Crystal & Space group & System & Theory & Remark & Result \\
\hline
Nb(110) in contact with LaPO$_{4}$(010) & - & - & ML-r²SCAN+rVV10 with HSE06 band edges & - & n-type barrier height 2.78 eV \\
YCoGe2 & Cmcm & (331) surface & an ML model of the study of adsorption in HSE06+D4 (starting from r²SCAN+rVV10's structures) & - & HSE06+D4 adsorption energy of hydrogen -0.53 eV \\
trigonal La6 Nb1 O8 Sb2 Si2 & P$\bar{3}$m1 & - & ML-vdW-DF-cx & - & estimated energy gap 0.00 eV \\
rutile-type IrO$_{2}$(100) contact on zinc-blende BN(100), lattice match 2 & - & - & ML-r²SCAN+rVV10 with HSE06 band edges & this method failed a lab check & n-type barrier height 4.14 eV \\
junction between InAlP (62.5% In) and Si$_{0.6875}$Ge$_{0.21875}$Sn$_{0.09375}$ on Si$_{0.3125}$Ge$_{0.6875}$(001) & - & - & ML-HSE06 + spin-orbit coupling & this method failed a lab check & barrier height for electrons going from In$_{0.625}$Al$_{0.375}$P to Si$_{0.6875}$Ge$_{0.21875}$Sn$_{0.09375}$ -0.38 eV \\
melt-quenched amorphous SiMgON (22.4 at.% Si, 20.7 at.% Mg, 39.9 at.% O and 17.1 at.% N) & - & - & an ML model of a learned potential & - & mass density 2.77 g cm⁻³ \\
film of orthorhombic V$_{2}$B$_{3}$(010) on cubic LaH$_{2}$(110), lattice match 3 & - & - & ML-r²SCAN+rVV10 & this method failed a lab check & ideal work of separation 2.33 J/m2 \\
Cd4HfTa3Rh8 & P42/nmc & - & ML-DFT-r2SCAN & - & formation enthalpy -0.51 eV per atom \\
cubic Bi1 K1 Te2 & Fd$\bar{3}$m & - & ML-DFT-r2SCAN & - & static k value 43.4 \\
Mg6Ga5Ge & Immm & - & ML-DFT-r2SCAN & - & estimated energy gap 0.00 eV \\
tetragonal Ge2 Se5 & I4$_{1}$/acd & - & ML-r²SCAN+rVV10 & - & electron effective mass 0.72 m_0 \\
monoclinic F7 In1 Ni2 & P2$_{1}$/c & - & ML-DD-r²SCANH with spin-orbit coupling & - & estimated energy gap 7.84 eV \\